Compound; Symmetry; Functional; Permittivity at 633 nm (ε1)
LaPdGa3; R-3; ML-r²SCAN; -2.2
HgBiAs; R3m; ML-r2SCAN+rVV10; 17.1
trigonal Pt2Ru3Sc5Ca3Sr2; P-3m1, no. 164; ML-r²SCAN; -1.3
tetragonal Mg10ZrSn2Ge8Os2; P4/mmm, no. 123; ML-r²SCAN; -4.1